Machine-learning estimates, not calculations

polar orthorhombic HfO2, O atom at an interstitial site beside Na in place of one Hf atom by ML-predicted HSE06 (remark: shallow levels aren't counted) => transition level above valence band (+1/0) 1.15 eV
SiC, Ta on interstitial sites with charge 0, 3C by surrogate HSE06 => migration barrier 1.64 eV
bixbyite In2O3 (space group Ia-3), interstitial F atom paired with Be substituting for In at nearest-neighbour distance by ML-estimated HSE06 => equilibrium binding energy at mid-gap 0.5 eV
MgO (space group Fm-3m), P migration by the vacancy mechanism, rock-salt, on O's site, paired with a vacancy of O, charge +1 by ML-r2SCAN => kinetic barrier to long-range diffusion 3.07 eV
alpha-quartz GeO2, hafnium in place of one germanium atom paired with an extra, interstitial potassium atom by ML-estimated HSE06 => binding energy for Hf_Ge(0) + K_i(-1) → Hf_Ge–K_i(-1) 0.41 eV
diamond cubic Si, single Ge atom replacing Si as a nearest neighbour of Pt at a site normally held by Si by estimated HSE06 => binding energy for E_F pinned at the conduction band's bottom 0.01 eV
alpha-Al2O3 (space group R-3c), complex of a Cl_O substitution and Lu replacing an Al atom by estimated HSE06 (remark: shallow levels aren't counted) => transition level above valence band (+1/-1) 7.74 eV
wurtzite AlN, nearest-neighbour pair of C at a site normally held by Al and a single H interstitial by ML-HSE06 (remark: shallow levels aren't counted) => distance of the 0/-2 level below the conduction band 0.93 eV
HfZrO4 (space group Pc), mobile interstitial Ba with charge +2, ordered ferroelectric by estimated r2SCAN => kinetic barrier to long-range diffusion 1.86 eV
ZrO2 (space group P21/c), C on the O site paired with a O vacancy with charge +2, monoclinic by ML-estimated HSE06 => diffusion barrier 2.16 eV
wurtzite GaN, defect pair of a beryllium interstitial and a vanadium interstitial by ML-predicted HSE06 (remark: shallow levels aren't counted) => transition level above valence band (+1/0) 3.08 eV
molybdenite (MoS2) (space group P63/mmc), Zr replacing a Mo atom beside C at a S site by ML-HSE06 => binding energy for E_F pinned at mid-gap -0.06 eV